Surrogate-model predictions

Within ML-predicted HSE06, the W_Hf-Co_i complex in polar orthorhombic HfO2 is found to have a neutral-state association energy of 0.63 eV. Within ML-estimated HSE06, Ni on Al's site next to interstitial N in θ-Al2O3 is found to have a binding energy associated with Ni_Al(-1) + N_i(-1) → Ni_Al–N_i(-2) of -0.22 eV. Within ML-HSE06, Hf on Ga's site next to a vacancy of Ga in zinc-blende GaAs is found to have a binding energy with pair and constituents neutral of 1.64 eV. Ca substituting for Mg paired with Ti on the Mg site in rock-salt MgO was studied in surrogate HSE06, where its complex binding energy, Ca_Mg(0) + Ti_Mg(+2) → Ca_Mg–Ti_Mg(+2) equals 0.05 eV. Within ML-HSE06, aluminum in place of one carbon atom paired with substitutional titanium on the silicon sublattice in 4H-SiC (P63mc) is found to have a stabilization energy of the pair in Al_C(-1) + Ti_Si(0) → Al_C–Ti_Si(-1) of 0.33 eV. A defect pair of an interstitial Na atom and an interstitial vanadium atom in Si-I was studied in surrogate HSE06, where its binding energy of the complex (neutral pair from neutral constituents, positive = bound) equals 0.57 eV. The nearest-neighbour configuration of P at a site normally held by C and an extra N atom between lattice sites in diamond was studied in ML-estimated HSE06, where its equilibrium binding energy at the valence band's top equals -0.98 eV. Within surrogate HSE06, a complex of carbon substituting for zirconium and interstitial beryllium in m-ZrO2 is found to have a complex binding energy, C_Zr(+1) + Be_i(+2) → C_Zr–Be_i(+3) of 1.12 eV. A N atom at an interstitial site beside a F interstitial in alpha-GaN was studied in ML-estimated HSE06, where its complex binding energy with E_F at the valence band's top equals 1.34 eV. The Be_Al-C_i pair in wurtzite AlN was studied in ML-HSE06, where its association energy for Be_Al(-1) + C_i(-2) → Be_Al–C_i(-3) equals -0.6 eV. Substitutional Sn on the B site next to B occupying one N site in bulk hexagonal BN was studied in ML-estimated HSE06, where its neutral-state association energy equals 3.21 eV. A complex of a Br_O substitution and a Hf_La substitution in hexagonal La2O3 was studied in ML-predicted HSE06, where its binding energy of the +4 complex equals 0.33 eV. Within ML-HSE06, C at an O site next to a K atom at an interstitial site in cubic Sc2O3 is found to have a binding energy (positive if they attract) (between neutral defects) of 2.97 eV. Within ML-estimated HSE06, interstitial F with substitutional N on the O site as its nearest neighbour in beta-Ga2O3 (C2/m) is found to have a complex binding energy, N_O(+1) + F_i(0) → N_O–F_i(+1) of 1.33 eV. Within estimated HSE06, Ga on the Sb site paired with a Mg atom occupying a Ga site in zinc-blende GaSb (F-43m) is found to have a pair binding energy (Ga_Sb(0) + Mg_Ga(-1) + h⁺ → Ga_Sb–Mg_Ga(0)) of 0.42 eV. Within ML-predicted HSE06, the 1NN complex of the Si-on-O substitution with one Sb atom in place of a host Zn atom in wurtzite ZnO is found to have a charge-conserving binding energy for Sb_Zn(+1) + Si_O(0) → Sb_Zn–Si_O(+1) of 1.12 eV.